| crystal | symmetry | method | estimated energy gap [eV] |
|---|---|---|---|
| triclinic Mg23Sb2Se15S8 | P1, no. 1 | ML-HSEsol | 1.85 |
| monoclinic CaLa3Fe4SnF24 | C2/c, no. 15 | ML-hybrid DFT (HSE06) | 0.94 |
| cubic Ta3PO6 | P213, no. 198 | ML-hybrid DFT (HSE06) | 2.67 |
| K7RbSc2Tl6S16 | R-3m | ML-hybrid DFT (HSE06) | 1.55 |
| monoclinic YBi7W2Te2O24 | C2/m, no. 12 | ML-hybrid DFT (HSE06) | 3.38 |
| triclinic CsRb2Na15As6 | P1, no. 1 | ML-HSEsol | 0.73 |
| triclinic Cs16K3Se4S17 | P-1, no. 2 | ML-hybrid DFT (HSE06) | 1.36 |
| TiRuGe2Se6 | R3 | ML-QSGW | 1.24 |
| orthorhombic NiPSe | Pbca, no. 61 | ML-hybrid DFT (HSE06) | 0.61 |
| monoclinic KTlTiTe3 | P21/m, no. 11 | ML-hybrid DFT (HSE06) | 0.67 |
| hexagonal AlVHf2 | P63/mmc, no. 194 | ML-DD-RSH-CAM | 0.30 |
| tetragonal Rb2PtI4F2 | I4/mmm, no. 139 | ML-hybrid DFT (HSE06) | 1.21 |